Machine-learning estimates, not calculations

[ML-HSE06] θ-Al2O3 in C2/m, P on O's site next to a vacancy of O (remark: shallow levels aren't counted): transition level above valence band (+1/-1) = 4.19 eV
[ML-estimated HSE06] silicon, vacancy complexed with Na at an interstitial site (remark: shallow levels aren't counted): transition level above valence band (-1/-2) = 1 eV